Compound & Method & Remark & Conduction-band offset ΔEc (barrier for electrons) [eV] \\
\hline
amorphous Ti0.8P0.2O2.1 on 4H-SiC & ML-r2SCAN with hybrid band edges & a learned potential made the glass; this method failed a lab check & 0.1 \\